* ScAu2Sn2 [I4/mmm]: ML-r2SCAN intraband plasma frequency 4.59 eV